formula, symmetry, functional, remark, result
LaAlxY1−xO3 (x = 0.75)/PbTiO3 interface on a (001) SrHfO3 substrate, -, an ML model of a dielectric-dependent hybrid + spin-orbit coupling, this method failed a lab check, valence band discontinuity ΔE_v (positive if higher in LaAl0.75Y0.25O3) -1.04 eV
Pm-3n V3Sn(111) on Pnnm PtO2(100), -, ML-r²SCAN+rVV10, this method failed a lab check, work of separation (WoS) 6.24 J/m2
WCo2Ra3O9, "P1, #1", ML-r²SCAN+U, -, hole eff. mass 7.6 m0
InxGa1−xP (x = 0.4375)/InxGa1−xP (x = 0.8125) interface on a (001) GaAs substrate, -, ML-HSE06 + spin-orbit coupling, this method failed a lab check, valence band discontinuity ΔE_v (positive if higher in In0.4375Ga0.5625P) -0.11 eV
Ni3MnMg2Te6O18, "C2/m, #12", ML-HSE, -, estimated band gap E_g 3.43 eV
KHgSbS3, C2/c, ML-r²SCAN and r²SCAN+rVV10, -, ion-clamped dielectric constant 5.87
SnBi3Ba3KO12(111), "R-3m, #166", ML-r²SCAN+rVV10, -, work function Φ 4.12 eV
AuCo7, "P4/mmm, #123", ML-r²SCAN, -, bulk elastic modulus 196 GPa